Machine-learning estimates, not calculations

ML-r2SCAN+rVV10 predicts that an YH<sub>2</sub>(111)/TaSb<sub>2</sub>(20-1) stack has a work of separation of 1.63 J/m².